According to ML-r2SCAN, LaCuGa in Pnma has a daylight through a 10 nm film of 22.3 %.
According to ML-r2SCAN, LaCoSi2 in Fmmm has a daylight through a 10 nm film of 30.8 %.
At the ML-r2SCAN level, Zn4NiIn12 in Im-3m shows a daylight through a 10 nm film of 14.5 %.
At the ML-r2SCAN level, Y<sub>6</sub>Co<sub>5</sub>Au in Immm shows a daylight through a 10 nm film of 26.2 %.
At the ML-r2SCAN level, Dy<sub>5</sub>InGe<sub>2</sub> in I4/mcm shows a daylight through a 10 nm film of 34.8 %.
According to ML-r2SCAN, YNi6Ga4 in P-6m2 has a daylight through a 10 nm film of 28.7 %.
At the ML-r2SCAN level, BaSrPd in I4mm shows a daylight through a 10 nm film of 48.3 %.
At the ML-r2SCAN level, La<sub>2</sub>In<sub>9</sub>Ga in P4/mmm shows a daylight through a 10 nm film of 17.8 %.
According to ML-r²SCAN+rVV10, Sb<sub>2</sub>IrO<sub>6</sub> in C2/m has a daylight through a 10 nm film of 82.2 %.
At the ML-r2SCAN level, YIrP in I4<sub>1</sub>md shows a daylight through a 10 nm film of 28.9 %.
At the ML-r2SCAN level, GaPdPtIn in F-43m shows a daylight through a 10 nm film of 52.3 %.
At the ML-r²SCAN+rVV10 level, HfCrSe in P4/nmm shows a daylight through a 10 nm film of 29.8 %.
At the ML-r2SCAN level, Sc<sub>2</sub>PdZn<sub>2</sub> in C2/m shows a daylight through a 10 nm film of 35.2 %.
At the ML-r2SCAN level, Ta<sub>6</sub>Ni<sub>2</sub>Ge<sub>4</sub>Ir<sub>9</sub> in P-42m shows a daylight through a 10 nm film of 19.1 %.
At the ML-r2SCAN level, NiPSe in Pmn2<sub>1</sub> shows a daylight through a 10 nm film of 23.4 %.
At the ML-r2SCAN level, HoRhAu in P-62m shows a daylight through a 10 nm film of 21.8 %.
At the ML-r2SCAN level, Sc<sub>2</sub>Cu<sub>2</sub>Ga<sub>15</sub> in R-3m shows a daylight through a 10 nm film of 10.9 %.
According to ML-r2SCAN, SrNi<sub>5</sub>Si<sub>2</sub> in Immm has a daylight through a 10 nm film of 29.6 %.
According to ML-r2SCAN, BaCaPd<sub>10</sub> in Pmmm has a daylight through a 10 nm film of 26.0 %.
At the ML-r2SCAN level, LaZrCo in P4/nmm shows a daylight through a 10 nm film of 19.7 %.
According to ML-r²SCAN+rVV10, Sn<sub>6</sub>CrIn<sub>3</sub>S<sub>2</sub> in C2/m has a daylight through a 10 nm film of 15.8 %.
At the ML-r2SCAN level, PtRh<sub>9</sub>Si<sub>2</sub> in P4/mmm shows a daylight through a 10 nm film of 14.0 %.
According to ML-r2SCAN, CaLa<sub>2</sub>Co in R-3m has a daylight through a 10 nm film of 31.5 %.
At the ML-r2SCAN level, CoGe<sub>4</sub> in P3<sub>1</sub>21 shows a daylight through a 10 nm film of 9.1 %.
At the ML-r2SCAN level, Cd<sub>4</sub>Pt<sub>3</sub>In in Immm shows a daylight through a 10 nm film of 38.6 %.
According to ML-r²SCAN+rVV10, La8CuAgTe6 in No. 166 has a daylight through a 10 nm film of 66.6 %.
According to ML-r2SCAN, LaZnGa<sub>5</sub> in P4/mmm has a daylight through a 10 nm film of 16.4 %.
According to ML-r2SCAN, Y4ScZn in P4/mmm has a daylight through a 10 nm film of 31.9 %.
According to ML-r2SCAN, Y<sub>2</sub>Pt<sub>4</sub>CuP<sub>3</sub> in P-4m2 has a daylight through a 10 nm film of 32.6 %.
At the ML-r2SCAN level, Ba<sub>2</sub>ZrIn<sub>2</sub>GePd<sub>6</sub> in P3m1 shows a daylight through a 10 nm film of 38.9 %.
At the ML-r2SCAN level, Sc<sub>2</sub>MgFe<sub>3</sub>Ga<sub>4</sub> in P-4m2 shows a daylight through a 10 nm film of 27.7 %.
At the ML-r2SCAN level, Ba2AgGeSi2 in Fmmm shows a daylight through a 10 nm film of 30.6 %.